ML estimates for materials that may not exist (not simulated directly):

Y5Sb2 (space group C2/c) | ML-DFT (r2SCAN) | ρ(300 K) 189 μΩ·cm
BaReB2Ru (space group I-4m2) | ML-PBEsol+SOC | ρ(300 K) 39.6 μΩ·cm
W3SiN5 (space group P321) | ML-DFT (PBEsol) | ρ(300 K) 42.2 μΩ·cm
Cu5Cr10Te8Se12 (space group Fd-3m) | ML-DFT (PBEsol) | ρ(300 K) 107 μΩ·cm
Mo2Hf3Si (space group Immm) | ML-DFT (r2SCAN) | ρ(300 K) 36.8 μΩ·cm
V6GeC3 (space group P2_1/m) | ML-DFT (r2SCAN) | ρ(300 K) 90 μΩ·cm
InTh2 (space group I4/mcm) | ML-PBEsol+SOC | ρ(300 K) 49 μΩ·cm
Mg2Cs (space group Imma) | ML-DFT (PBEsol) | ρ(300 K) 49 μΩ·cm
La2CuSb4 (space group P-4m2) | ML-PBEsol+SOC | ρ(300 K) 27.1 μΩ·cm
Pd3Al5MgCa (space group P-3m1) | ML-DFT (r2SCAN) | ρ(300 K) 11.5 μΩ·cm
Al3Sc (space group I4/mmm) | ML-PBEsol+SOC | ρ(300 K) 9.4 μΩ·cm
TiWP2 (space group P6_3/mmc) | ML-DFT (r2SCAN) | ρ(300 K) 31.9 μΩ·cm
Rb8GeN3 (space group R-3m) | ML-DFT (r2SCAN) | ρ(300 K) 20.9 μΩ·cm
AlNiHo (space group P-62m) | ML-DFT (r2SCAN) | ρ(300 K) 37.0 μΩ·cm
CoMnYSi2 (space group P4/nmm) | ML-DFT (r2SCAN) | ρ(300 K) 44.0 μΩ·cm
Zn2Yb (space group P6_3/mmc) | ML-DFT (r2SCAN) | ρ(300 K) 22.4 μΩ·cm